Machine-learning estimates, not calculations

A-type La2O3, F_i-Li_i pair
functional: estimated HSE06
remark: shallow levels aren't counted
transition level above valence band (0/-2): 5.19 eV

4H-SiC, O_Si substitution next to W on the C site
functional: ML-HSE06
remark: shallow levels aren't counted
-1/-2 level relative to the VBM: 3.04 eV

monoclinic HfO2, N on O's site next to interstitial N
functional: surrogate HSE06
remark: shallow levels aren't counted
+2/+1 level, VBM-referenced: 2.11 eV

alpha-GaN, Cu_i interstitial beside a Si atom occupying a Ga site
functional: ML-estimated HSE06
binding energy for Si_Ga(+1) + Cu_i(-1) → Si_Ga–Cu_i(0): 0.83 eV

zinc-blende GaSb, one Si atom in place of a host Ga atom adjacent to Nb occupying one Ga site
functional: ML-predicted HSE06
fixed-charge binding energy for Nb_Ga(0) + Si_Ga(+1) → Nb_Ga–Si_Ga(+1): 0.03 eV

c-Si, nearest-neighbour configuration of the Co_i defect and Li at an interstitial site
functional: ML-predicted HSE06
binding energy with the Fermi level at the valence band's top: -0.28 eV

YOF in R-3m, interstitial bromine diffusion, rhombohedral, charge -1
functional: ML-estimated HSE06
activation energy for migration: 1.17 eV

cubic Y2O3, N interstitial paired with an extra K atom between lattice sites at nearest-neighbour distance
functional: ML-HSE06
binding energy (positive if they attract) (K_i(+1) + N_i(+2) → K_i–N_i(+3)): -0.32 eV

α-Al2O3, Hf occupying one Al site adjacent to an extra Cu atom between lattice sites
functional: surrogate HSE06
binding energy (positive if they attract) (Hf_Al(0) + Cu_i(+1) → Hf_Al–Cu_i(+1)): 0.75 eV

bixbyite In2O3 in Ia-3, vacancy on the In sublattice and the Fe_i defect on neighbouring sites
functional: ML-predicted HSE06
complex binding energy for total charge +1: 3.56 eV

HfZrO4 in Pc, single Li atom replacing Zr in the first coordination shell of substitutional Ti on the Hf site, an ordered alloy
functional: ML-predicted HSE06
binding energy when E_F lies at the host's own trapped hole's level: 0.28 eV

monoclinic ZrO2, Mg on Zr's site next to Y on Zr's site
functional: ML-HSE06
binding energy (positive if they attract) (between neutral defects): 0.94 eV